Surrogate-model predictions

cubic BN, Ba_B substitutional defect as a nearest neighbour of interstitial H
functional: ML-estimated HSE06
remark: shallow levels aren't counted
ε(0/-2) above the valence band maximum: 5.31 eV

α-Al2O3, hafnium at an aluminum site next to an extra, interstitial potassium atom
functional: ML-HSE06
remark: shallow levels aren't counted
-1/-2 charge-state transition energy above the VBM: 7.75 eV

polar orthorhombic HfO2, F at an interstitial site and a single Y atom replacing Hf on neighbouring sites
functional: surrogate HSE06
remark: shallow levels aren't counted
ε(-1/-2) − E_V: 1.4 eV

rock-salt MgO, Ni_Mg-Cl_i complex
functional: ML-estimated HSE06
remark: shallow levels aren't counted
-2/-3 charge-state transition energy above the VBM: 6.42 eV